Machine-learning estimates, not calculations

| crystal | theory | remark | interface separation energy [J m-2] |
|---|---|---|---|
| Zr (0001) (P63/mmc)/HfMo2 (110) (Fd-3m) interface | surrogate r2SCAN+rVV10 | - | 4.24 |
| Ni2Ge (101) (Pnma)/MgPd (110) (Pm-3m) interface | surrogate r2SCAN+rVV10 | - | 2.5 |
| Pnma TcP3(100) on Cmc21 Si2N2O(110) | surrogate r2SCAN+rVV10 | - | 1.53 |
| LaSn3 (100) (Pm-3m)/FeNi (001) (P4/mmm) interface | surrogate r2SCAN+rVV10 | - | 2.69 |
| SrNb4O6 (001) (P4/mmm)/LaOF (101) (P4/nmm) interface | surrogate r2SCAN+rVV10 | this method failed a lab check: work of separation | 1 |
| Cu (111) (Fm-3m)/AlGaN2 (110) (Pmc21) [wurtzite (10-10)] interface | surrogate r2SCAN+rVV10 | this method failed a lab check: work of separation | 2 |
| MnGa (001) (P4/mmm)/GaN (100) (F-43m) interface | surrogate r2SCAN+rVV10 | this method failed a lab check: work of separation | 4.19 |
| P63/mmc Co(0001) on P-6m2 WN(10-12) | surrogate r2SCAN+rVV10 | - | 4.33 |